## amorphous Lu-doped Bi2O3 (20 cation % Lu)
ML-r2SCAN+rVV10 results
remark: a learned potential made the glass
density ρ: 8.49 g/cm³

## amorphous Ag38Si15S47
ML-r2SCAN+rVV10 results
remark: a learned potential made the glass
density ρ: 4.97 g/cm³

## a-AlMgON (40.4 at.% Al, 9.5 at.% Mg, 10.5 at.% O and 39.6 at.% N)
ML-r2SCAN+rVV10 results
remark: a learned potential made the glass
density ρ: 2.99 g/cm³

## amorphous hafnium zirconium aluminum oxide (Hf0.72Zr0.2Al0.08O1.96)
ML-r2SCAN+rVV10 results
remark: a learned potential made the glass
density ρ: 8.33 g/cm³

## amorphous zirconium yttrium hafnium titanium oxide (Zr0.65Y0.19Hf0.1Ti0.06O1.905)
ML-r2SCAN+rVV10 results
remark: a learned potential made the glass
density ρ: 5.80 g/cm³

## amorphous aluminum titanium silicon oxide (Al0.42Ti0.41Si0.17O1.79)
ML-r2SCAN+rVV10 results
remark: a learned potential made the glass
density ρ: 3.30 g/cm³

## amorphous gallium germanium silicon oxide (Ga0.52Ge0.31Si0.17O1.74)
ML-r2SCAN+rVV10 results
remark: a learned potential made the glass
density ρ: 4.21 g/cm³

## amorphous silicon aluminum zirconium oxide (Si0.67Al0.17Zr0.16O1.915)
ML-r2SCAN+rVV10 results
remark: a learned potential made the glass
density ρ: 2.76 g/cm³

## amorphous tantalum niobium lanthanum oxide (Ta0.49Nb0.31La0.2O2.3)
ML-r2SCAN+rVV10 results
remark: a learned potential made the glass
density ρ: 6.41 g/cm³

## a-W-In-Ga-O (cation ratio W:In:Ga = 80:11:9)
ML-r2SCAN+rVV10 results
remark: a learned potential made the glass
density ρ: 5.43 g/cm³

## amorphous tantalum zirconium titanium oxide (Ta0.51Zr0.32Ti0.17O2.255)
ML-r2SCAN+rVV10 results
remark: a learned potential made the glass
density ρ: 6.54 g/cm³

## a-HfAlSiON (25.1 at.% Hf, 9.2 at.% Al, 5.6 at.% Si, 30.1 at.% O and 30.1 at.% N)
ML-r2SCAN+rVV10 results
remark: a learned potential made the glass
density ρ: 7.89 g/cm³

## amorphous strontium silicon boron oxide (Sr0.65Si0.26B0.09O1.305)
ML-r2SCAN+rVV10 results
remark: a learned potential made the glass
density ρ: 3.99 g/cm³

## amorphous indium zinc germanium tin oxide (In0.49Zn0.26Ge0.14Sn0.11O1.495)
ML-r2SCAN+rVV10 results
remark: a learned potential made the glass
density ρ: 6.26 g/cm³

## Cu-Ni-P amorphous alloy (36 at.% Ni and 16 at.% P, balance Cu)
ML-r2SCAN results
remark: a learned potential made the glass
density ρ: 8.25 g/cm³

## amorphous yttrium aluminum zirconium oxide (Y0.55Al0.3Zr0.15O1.575)
ML-r2SCAN+rVV10 results
remark: a learned potential made the glass
density ρ: 4.72 g/cm³